Estimated by a model fitted to DFT

Task: estimate the ML-estimated r2SCAN+rVV10 result for P6/mmm NbB2(0001) on Cmcm CaTi2O4(001).
Answer: work of separation (WoS) 2.65 J m-2